Within ML-r2SCAN+rVV10, Pt4CuSb3 (R-3m) is found to have a rigidity modulus of 29.3 GPa.
AlGeO2N (Cc) was studied in ML-DFT-r2SCAN, where its rigidity modulus equals 89 GPa.
Within ML-DFT-r2SCAN, Zr12Mo2TcSiO32 (C2) is found to have a rigidity modulus of 83 GPa.
Within ML-DFT-r2SCAN, Ho7Rh3 (P63mc) is found to have a rigidity modulus of 21.2 GPa.
Within ML-r2SCAN+rVV10, RbScS2 (P4/nmm) is found to have a rigidity modulus of 17.6 GPa.
Ni3Pt3P2 (Pmmm) was studied in ML-DFT-r2SCAN, where its rigidity modulus equals 48.4 GPa.
Nb2Mo4Al3C3 (Cmcm) was studied in ML-DFT-r2SCAN, where its rigidity modulus equals 123 GPa.
RaCoO2 (Cmcm) was studied in ML-DFT-r2SCAN, where its rigidity modulus equals 30.8 GPa.
Within ML-DFT-r2SCAN, Ba2YCu2P5Rh4 (P-4m2) is found to have a rigidity modulus of 50 GPa.
LuSc7Te4Se3 (Pmc21) was studied in ML-r2SCAN+rVV10, where its rigidity modulus equals 43.7 GPa.
Within ML-DFT-r2SCAN, HfTaSnOsRu2 (Pmn21) is found to have a rigidity modulus of 98 GPa.
TaCoB (Pnma) was studied in ML-DFT-r2SCAN, where its rigidity modulus equals 182 GPa.
Mg4Sc3Sb2Te2 (R-3) was studied in ML-DFT-r2SCAN, where its rigidity modulus equals 27.3 GPa.
Within ML-DFT-r2SCAN, NaCrTi2N4 (Cm) is found to have a rigidity modulus of 122 GPa.
Within ML-DFT-r2SCAN, Sc3Mn3FeGe4 (P2) is found to have a rigidity modulus of 64 GPa.
LaThAs2 (R-3m) was studied in ML-r2SCAN+rVV10, where its rigidity modulus equals 50 GPa.
Within ML-DFT-r2SCAN, Hf4AlIn3Co6Ni2 (P1) is found to have a rigidity modulus of 79 GPa.
Within ML-DFT-r2SCAN, SrCaMg4 (F-43m) is found to have a rigidity modulus of 18.2 GPa.
Within ML-DFT-r2SCAN, Mo2HfFe2Si (Cmcm) is found to have a rigidity modulus of 110 GPa.
Within ML-DFT-r2SCAN, Ag2SbGa3 (Pc) is found to have a rigidity modulus of 23.2 GPa.
La4In2RuRh2O18 (P42/mnm) was studied in ML-DFT-r2SCAN, where its rigidity modulus equals 57 GPa.
Within ML-DFT-r2SCAN, Ag4SnGeSe4S2 (Cmc21) is found to have a rigidity modulus of 13.0 GPa.
LaKSbF (P4/nmm) was studied in ML-DFT-r2SCAN, where its rigidity modulus equals 19.5 GPa.
Within ML-DFT-r2SCAN, Mg4MnAg (Imm2) is found to have a rigidity modulus of 26.8 GPa.